Machine-learning estimates, not calculations

[ML-predicted HSE06] monoclinic HfO2 (P21/c), Lu on Hf's site next to Sn on Hf's site (remark: shallow levels aren't counted): (0/+) charge transition level above the VBM = 0.24 eV
[ML-HSE06] 2H-AlN, Ge-Na pair (Ge_{Al}–Na_{Al}) (remark: shallow levels aren't counted): (3−/−) charge transition level above the VBM = 5.59 eV
[ML-HSE06] 4H-SiC (P6₃mc, #186), Bi-P pair (Bi_{C}–P_{Si}) (remark: shallow levels aren't counted): (0/2+) charge transition level above the VBM = 1.89 eV